Surrogate-model predictions

1. Nb5N6(0001) [P63/mcm] deposited on Al(100) [Fm-3m]: ML-predicted r2SCAN+rVV10 ideal work of separation 2 J/m^2
2. InSe(0001) [P63/mmc] deposited on Ag2BaGeS4(100) [I-42m]: ML-predicted r2SCAN+rVV10 ideal work of separation 0.2 J/m^2
3. W2C(111) [Pbcn] deposited on NbN(10-11) [P-6m2]: ML-predicted r2SCAN+rVV10 ideal work of separation 4.4 J/m^2
4. SrTiO3(100) [Pm-3m] deposited on CaSnO3(10-14) [R-3]: ML-predicted r2SCAN+rVV10 ideal work of separation 1.3 J/m^2
5. ZrMo2(110) [Fd-3m] deposited on ZnGeN2(010) [Pna21]: ML-predicted r2SCAN+rVV10 (remark: this method failed a lab check: work of separation) ideal work of separation 3.4 J/m^2
6. ScAl3(100) [Pm-3m] deposited on NiS(11-20) [R3m]: ML-predicted r2SCAN+rVV10 ideal work of separation 2.7 J/m^2
7. NiAl(110) bonded to YAlO3(010) (orthorhombic perovskite structure): ML-predicted r2SCAN+rVV10 (remark: this method failed a lab check: a work of adhesion's change between two substrates) ideal work of separation 2 J/m^2
8. NaInS2(10-14) [R-3m] deposited on Sr2Nb2O7(010) [Cmc21]: ML-predicted r2SCAN+rVV10 ideal work of separation 0.7 J/m^2
9. TiTc(110) [Pm-3m] deposited on ScPt(110) [Pm-3m]: ML-predicted r2SCAN+rVV10 ideal work of separation 3.4 J/m^2
10. NaLuS2(0001) [R-3m] deposited on BaTiO3(100) [P4mm]: ML-predicted r2SCAN+rVV10 ideal work of separation 1 J/m^2
11. Tl(0001) bonded to BaSO4(100) (baryte structure): ML-predicted r2SCAN+rVV10 (remark: this method failed a lab check: a work of adhesion's change between two substrates) ideal work of separation 0.4 J/m^2
12. NbIr3(111) [Pm-3m] deposited on Pt(100) [Fm-3m]: ML-predicted r2SCAN+rVV10 ideal work of separation 5.1 J/m^2